Neural-network predictions for possibly hypothetical materials (not first-principles results).

## amorphous Ge11As4S85
ML-r²SCAN+D3 results
remark: a learned potential made the glass
E_form: -0.06 eV per atom

## amorphous Mo72Si18Cu10
ML-DFT (r2SCAN) results
remark: a learned potential made the glass; the modulus is about 15% above a fully relaxed glass's
modulus of elasticity: 185 GPa